compound & symmetry & theory & estimated energy gap [eV] \\
\hline
Lu$_3$Ti$_2$NbPd$_3$ & P-6m2, hexagonal & ML-r2SCAN+rVV10 & 0.0 \\
CaAl(HAsO$_4$)(AsO$_4$)·2H$_2$O & P2$_1$, monoclinic & ML-r2SCAN+rVV10 & 4.6 \\
Ba$_{23}$Cu$_{14}$GeO$_{39}$ & Pmma, orthorhombic & ML-r2SCAN meta-GGA & 0.7 \\
ZnGeSiO$_5$ & Pc, monoclinic & ML-r2SCAN+U & 3.6 \\
K$_8$Ca$_3$Al$_2$Bi$_4$As$_6$ & P1, triclinic & ML-r2SCAN+rVV10 & 0.7 \\
ScTiB2 & Pnma & ML-r2SCAN meta-GGA & 0.0 \\
Ca$_4$Ta$_6$N$_{12}$S & I-43m, cubic & ML-r2SCAN meta-GGA & 2.4 \\
CeSiS$_3$ & P2$_1$/m, monoclinic & ML-r2SCAN+rVV10 & 0.2 \\
Bi$_2$SrSn$_5$ & P2/m, monoclinic & ML-r2SCAN+rVV10 & 0.0 \\
K$_9$Sc$_5$S$_2$ICl$_{19}$ & P-1, triclinic & ML-r2SCAN+rVV10 & 3.1 \\
Ta$_3$TeO$_4$Cl$_3$ & P3m1, trigonal & ML-r2SCAN+rVV10 & 0.5 \\
Li3In3GaFe13O27 & P-3m1 & ML-r2SCAN+U & 1.8 \\
Ir2SiO6 & P-421m & ML-r2SCAN meta-GGA & 0.0 \\
KTa$_{24}$C$_{12}$O$_8$ & P-3m1, trigonal & ML-r2SCAN meta-GGA & 0.0 \\
Zr$_3$CSbGe & P-3m1, trigonal & ML-r2SCAN meta-GGA & 0.0 \\
CaNbAl$_6$Bi$_3$Pd$_4$ & P4/mmm, tetragonal & ML-r2SCAN meta-GGA & 0.0 \\